Formula & Symmetry & Case & Functional & Result \\
\hline
KMg2V3S2O12 & P-1 & - & ML-r2SCAN & electron effective mass 18.1 m0 \\
Ba2Se4W & P2_1/m & (0 1 0) surface plane & ML-r²SCAN+rVV10 & WF 3.89 eV \\